# Surrogate-model predictions for known or invented materials

Formula & Symmetry & System & Functional & Remark & Result \\
\hline
Ni$_{12}$In$_{2}$Nb$_{3}$Ta$_{3}$ & Pmmn & - & ML-PBEsol + spin-orbit coupling & - & room-temperature resistivity 75 uOhm cm \\
Zr9In3C2 & P-3m1 & - & ML-r2SCAN & - & ħω_p 2.33 eV \\
Sr5Al9 & R-3m & (02-21) surface & ML-r2SCAN & - & surface energy γ 0.78 J/m² \\
β-Al$_{1.5}$In$_{0.5}$O$_{3}$/β-Al$_{0.5}$In$_{0.5}$GaO$_{3}$ heterojunction (substrate: β-AlGaO$_{3}$(010)) & - & - & an ML model of a dielectric-dependent hybrid + spin-orbit coupling & this method failed a lab check & VBM of β-Al$_{1.5}$In$_{0.5}$O$_{3}$ relative to β-Al$_{0.5}$In$_{0.5}$GaO$_{3}$ -0.47 eV \\
AlCd$_{3}$O$_{4}$F(101) slab & I4/mcm & - & ML-r2SCAN & - & surface energy γ 0.90 J/m² \\
LiLuMo3O8 & P63mc & Mo vacancy, in the growth that favours it most & ML-r2SCAN with HSE06 band edges & further charges may be stable & formation energy (E$_{F}$ = E$_{g}$/2) 2.05 eV \\
HfSi$_{2}$/GaP(110) Schottky junction & - & - & ML-r2SCAN & - & energy per unit interface area 0.66 J/m² \\
CoGa in contact with a-ZrO$_{2}$ & - & - & ML-r2SCAN & a learned potential made the glass; this method failed a lab check & effective gate work function φ$_{m}$,eff 4.03 eV \\